crystal	space group	functional	bulk modulus [GPa]
Na2VTe8Mo3	C2/m	ML-r2SCAN	32.9
CaSc2Zn2Te5Se	P21/c	ML-r2SCAN+rVV10	42.4
PaO₃	P6₃/mmc	ML-PBEsol	166
Ba₃Al₄Sn₂Se₂S₁₁	P4/mmm	ML-r2SCAN+rVV10	34.6
CaLa₅HfTe₂O₈	I-4	ML-r2SCAN+rVV10	91
C₅H₁₂GaN	P2₁/c	ML-r2SCAN+rVV10	9.6
Zr₃Ti₂V₅Zn₅	Pmmn	ML-r2SCAN	110
K₂WO₂F₄	Ama2	ML-r2SCAN	30.3
Cs2OsF6	P-3m1	ML-r2SCAN	25.7
Pa₃Pt₇As₄	C2/m	ML-r2SCAN	167
Y₃InTe	Cmcm	ML-r2SCAN+rVV10	62
Cs₂CaV₄O₁₂	P4/mmm	ML-r2SCAN	39.1
Ca₃Ni₆Zn₂	Im-3m	ML-r2SCAN	86
Ti₇NiC₅	Cmcm	ML-r2SCAN	213
Rb5LaSe4	Pmmn	ML-r2SCAN+rVV10	16.2
Sr₆Ca₃Ge₆Sb₃Pd₄Ru₈	P3	ML-r2SCAN	70
Ag14ZnSb	Amm2	ML-r2SCAN+rVV10	104
BaSrAg₄Si₂S₈	P222	ML-r2SCAN+rVV10	53
Ac2MgHfTe6	P21/c	ML-r2SCAN+rVV10	48.7
CuGeIrS₄	Imma	ML-r2SCAN+rVV10	114
YRh₆As₄	P-6m2	ML-r2SCAN	197
SrAgPtSi2	I-4m2	ML-r2SCAN	100
Cr₂Ti₃Ru	R-3m	ML-r2SCAN	138
Al₁₀IrPd₂Pt₅	Pmmn	ML-r2SCAN	174
ScTiFeCo₃GaAl	R3m	ML-r2SCAN	144
silver tetraiodocadmate (Ag₂CdI₄)	I-42m	ML-r2SCAN+rVV10	17.4
TiCrGaC	P6₃mc	ML-r2SCAN	147
Os4Rh	I4/m	ML-r2SCAN	367
PbCu₂(TeO₃)₂F₂	P2₁	ML-r2SCAN	53
CaLu₆Al₅Si₇Ge₂Au	P3m1	ML-r2SCAN	86
Sc15Ga6NiB3Rh3	I4mm	ML-r2SCAN	96
H2CdSiO4	Pc	ML-r2SCAN	75